Estimates, from a fitted model

Each compound, then its ML-estimated band gap [electron volts]
AgGdCl4 4.52
H10WSe2S3Br2O 2.05
Sr(BrO3)2 5.31
LiCa0.9Sr0.1Sb 1.33
BaBrCl 6.85
Sr5VTa3O15 3.66
CdH2 3.41
Li2In2Ge0.4Si0.6S6 3.48
Ag2S0.8O0.2 1.12
Yb2Cd6W2O15 3.25
Pr5Sn3N9 1.68
Rb2KPtF6 2.97
AlTlIn4Te2Se6 1.75
RbCrSe2 1.40
FeOsZn2O6 1.23
KZnAsS4 2.69
Li0.8385Cu0.0535Ga5.503Te7.605 1.29
Sr3In2(AsO4)4 3.76
Pr1.74La1.26FeAlS7 1.44
Ce0.8Er0.2O1.9 3.13
ordered TeHg1.5Zn0.5Cl2 2.58
Gd0.9985GaFe0.0015O3 5.32
Ga1.9Co0.1O3 4.24
CuO2.4N1.6S4Cl2 2.21
Sn0.73Al0.27O2 4.20
Nd2GeSe2S3 1.93
K1.25Rb0.75PtI6 1.31
LaSeI 2.93
Ni2MnGeS4 1.33
CsNa2P 1.03
Ba0.1Sr0.9CO3 6.50
Ba3Sn0.97Bi2.03Se8 0.85